Approximate values from a learned model for real and hypothetical materials (not simulated directly).

CrB on AlAs(110) by ML-DFT-r2SCAN -> interface energy E_int 2.29 J/m²
osmium dioxide/gallium phosphide (100) by ML-DFT-r2SCAN -> interface energy E_int -1.40 J/m²
TiCu2Al/InAlP2 (001) by ML-DFT-r2SCAN -> interface energy E_int 0.58 J/m²
Ni3Sn4/SiGe (100) by ML-DFT-r2SCAN -> interface energy E_int 0.78 J/m²
ScPd/zinc oxide (0001) by ML-DFT-r2SCAN -> interface energy E_int -3.98 J/m²
YGa/aluminum nitride (10-10) by ML-DFT-r2SCAN -> interface energy E_int 1.51 J/m²
Cr3Ga on Ge(001) by ML-DFT-r2SCAN -> interface energy E_int 1.57 J/m²
ZrGa2 on O-terminated diamond(110) by ML-DFT-r2SCAN -> interface energy E_int -2.18 J/m²
PtSn/Ga2AsSb (110) by ML-DFT-r2SCAN -> interface energy E_int 0.52 J/m²
antimony/aluminum arsenide (001) by ML-DFT-r2SCAN -> interface energy E_int 0.73 J/m²
trichromium silicide/zinc sulfide (110) by ML-DFT-r2SCAN -> interface energy E_int 2.06 J/m²
ScSn2/aluminum antimonide (001) by ML-DFT-r2SCAN -> interface energy E_int 0.24 J/m²